Surrogate-model predictions for real and hypothetical materials:

ML-HSE06 run on Cu2MgSiTeSe3 (Cm), Co on Mg's site (remark: further charges may be stable) finished: charge-state transition level (0/1-) under the CBM = 0.54 eV
ML-HSE06 run on BaAu₂SnS₄ (No. 20), K substituting for Ba (remark: further charges may be stable) finished: charge-state transition level (0/1-) under the CBM = 1.47 eV